Compound & Symmetry & Theory & Result \\
\hline
BaAl$_{2}$P$_{2}$ & P2$_{1}$/m & ML-r2SCAN meta-GGA & optical permittivity ε$_{opt}$ 9.8 \\
Pb$_{3}$Ga$_{3}$VGe$_{2}$O$_{14}$ & P321 & ML-HSE06 hybrid DFT & optical permittivity ε$_{opt}$ 4.08 \\
Bi$_{3}$Ca$_{2}$Sb$_{3}$S$_{14}$ & R$\bar{3}$m & ML-HSE06 hybrid DFT & optical permittivity ε$_{opt}$ 7.89 \\
LiGa4GeSb3 & P-42m & ML-HSE06, on the structure from r2SCANh & high-frequency dielectric constant (HSE06) 15.9 \\
Sr3O2S & P-3m1 & ML-HSE06 hybrid DFT & optical permittivity ε$_{opt}$ 3.72 \\
SrFe$_{2}$(AsO$_{4}$)$_{2}$ & P2$_{1}$/c & ML-HSE06 hybrid DFT & optical permittivity ε$_{opt}$ 3.13 \\
potassium perchlorate & I4$_{1}$/a & ML-HSE06 hybrid DFT & optical permittivity ε$_{opt}$ 2.16 \\
LaTeO$_{4}$ & C2 & ML-r2SCAN meta-GGA & optical permittivity ε$_{opt}$ 4.27 \\
Rb$_{2}$AgAlBr$_{6}$ & Fm$\bar{3}$m & ML-r2SCAN and r2SCAN+rVV10 & optical permittivity ε$_{opt}$ 3.56 \\
Sr$_{8}$Zr$_{3}$Ir$_{3}$O$_{20}$ & R32 & ML-HSE06 hybrid DFT & optical permittivity ε$_{opt}$ 4.57 \\
Cs2NaAs3O9 & P21/c & ML-r2SCAN meta-GGA & ε$_{∞}$ (r2SCAN) 2.55 \\
Ga$_{4}$Ti$_{2}$O$_{9}$ & P$\bar{3}$c1 & ML-r2SCAN+U and HSE06 & optical permittivity ε$_{opt}$ 4.75 \\
Zn$_{7}$O$_{6}$S & P6$_{3}$ & ML-r2SCAN and HSE06 & optical permittivity ε$_{opt}$ 4.03 \\
Be$_{2}$Ga$_{2}$S$_{5}$ & R3m & ML-HSE06 hybrid DFT & optical permittivity ε$_{opt}$ 5.51 \\
Sr3Al2O6 & R-3 & ML-r2SCAN and HSE06 & optical permittivity ε$_{opt}$ 2.91 \\
Rb$_{2}$NpSi$_{3}$O$_{9}$ & P6$_{3}$/m & ML-HSE06 hybrid DFT & optical permittivity ε$_{opt}$ 2.68 \\